Rough figures, taken from calculations and perturbed at random

## monoclinic Hf1 O4 Zr1 in Pc, complex of a titanium substitutional on hafnium and an yttrium substitutional on zirconium, alloy in an ordered configuration
approximate HSE06 results
trap depth Ec − Et (2-/3-): 0.02 eV

## c-In2O3, complex of a nitrogen substitutional on oxygen and an oxygen-site vacancy
approximate HSE06 results
remark: the host may rearrange around N_O–v_O(+4)
trap depth Ec − Et (4+/+): 1.86 eV

## alpha-Al2O3 in R-3c, complex of a carbon substitutional on aluminum and a zinc substitutional on aluminum
approximate HSE06 results
remark: C_Al–Zn_Al(-3) has rearranged away from the named sites; the host may rearrange around C_Al–Zn_Al(-3)
trap depth Ec − Et (2-/3-): 2.25 eV

## wurtzite GaN in P63mc, F on N's site
approximate HSE06 results
trap depth Ec − Et (2+/0): 0.24 eV

## baddeleyite (ZrO2), complex of a hafnium substitutional on zirconium and an yttrium substitutional on zirconium
approximate HSE06 results
trap depth Ec − Et (+/0): 5.06 eV

## β-Ga2O3 in C2/m, complex of a beryllium substitutional on gallium and a calcium substitutional on gallium
approximate HSE06 results
trap depth Ec − Et (-/2-): 2.32 eV

## wurtzite AlN in P63mc, Zn on Al's site next to interstitial H
approximate HSE06 results
trap depth Ec − Et (0/2-): 1.49 eV

## HfO2 in Pca21, Al on Hf's site next to Zr on Hf's site
approximate HSE06 results
trap depth Ec − Et (0/-): 5.09 eV